# Properties predicted by machine learning for known or invented materials (not simulated directly)

[ML-r²SCAN] non-crystalline Ge–As–Se (32 at.% Ge, 54 at.% As and 14 at.% Se) (remark: a learned potential made the glass): low-frequency dielectric constant = 18.8